Surrogate-model predictions

We ran ML-estimated r2SCAN+rVV10 on a film of cubic Ba3SnO(100) on D03 LaMg3(100) and found that its work of separation per unit area is 1.44 J/m2.
When a film of orthorhombic V3B4(001) on tetragonal InGaAs2(001) [zincblende (100)] is calculated with ML-estimated r2SCAN+rVV10 (remark: this method failed a lab check: work of separation), the work of separation per unit area is 2.64 J/m2.
When a film of orthorhombic SrSi6N8(010) on phase III KNO3(11-20) is calculated with ML-estimated r2SCAN+rVV10, the work of separation per unit area is 0.94 J/m2.
When Pm-3m HoTl(111) on P63/mmc Ti(10-10) is calculated with ML-estimated r2SCAN+rVV10, the work of separation per unit area is 2.95 J/m2.
When Pm-3m TmIn3(110) on I4/mmm TiH2(101) is calculated with ML-estimated r2SCAN+rVV10, the work of separation per unit area is 1.57 J/m2.
When Os(0001) on TiO2(110) (brookite structure) is calculated with ML-estimated r2SCAN+rVV10 (remark: this method failed a lab check: a work of adhesion's change between two substrates), the interface separation energy is 1.31 J/m2.
When a film of cubic LaRu2(111) on body-centered tetragonal In(001) is calculated with ML-estimated r2SCAN+rVV10, the work of separation per unit area is 2.34 J/m2.
When La(001) in contact with rhombohedral MoB2-structured MoB2(10−14) is calculated with ML-estimated r2SCAN+rVV10 (remark: this method has passed no lab check, and failed one on pairs that react), the interface separation energy is 2.79 J/m2.
We ran ML-estimated r2SCAN+rVV10 on a film of orthorhombic FeSe2(001) on TiO2(101) [P4_2/mnm] and found that its work of separation per unit area is 0.62 J/m2.
We ran ML-estimated r2SCAN+rVV10 on I4/mcm Ta2Ni(211) on Pbam Y4C5(110) and found that its work of separation per unit area is 3.31 J/m2.
When a film of orthorhombic SrNbO3(010) on hexagonal CuAlO2(10-10) is calculated with ML-estimated r2SCAN+rVV10 (remark: this method failed a lab check: work of separation), the work of separation per unit area is 1.15 J/m2.
We ran ML-estimated r2SCAN+rVV10 on a film of body-centered tetragonal In(101) on cubic PrN(100) (remark: this method failed a lab check: work of separation) and found that its work of separation per unit area is 0.86 J/m2.
We ran ML-estimated r2SCAN+rVV10 on a film of cubic YPt3(100) on cubic KZnF3(110) (remark: this method failed a lab check: work of separation) and found that its work of separation per unit area is 1.34 J/m2.
When a film of orthorhombic SrSn(010) on cubic Nb3Sn(110) is calculated with ML-estimated r2SCAN+rVV10, the work of separation per unit area is 1.63 J/m2.
We ran ML-estimated r2SCAN+rVV10 on a film of tetragonal TiSb2(101) on monoclinic LaTaO4(100) (remark: this method failed a lab check: work of separation) and found that its work of separation per unit area is 0.93 J/m2.
We ran ML-estimated r2SCAN+rVV10 on Na(110) on ZrN(001) (rock salt structure) (remark: this method has passed no lab check, and failed one on pairs that react) and found that its interface separation energy is 0.74 J/m2.